Learned estimates of DFT results for known or invented materials.

C11H8O3 [R-3c, no. 167] was studied in ML-r2SCAN+SOC, where its spin-splitting coefficient α for conduction electrons equals 0.000 eV Å.